Surrogate-model predictions

Q: What does ML-estimated r2SCAN+rVV10 give for R-3m Bi3Se4(0001) on P63/mmc Ta2GaC(0001)?
A: The work of separation (WoS) is 3.08 J/m2.

Q: What does ML-estimated r2SCAN+rVV10 give for NbTe4(100) on a Ta2Se3(10-1) substrate?
A: The work of separation (WoS) is 0.35 J/m2.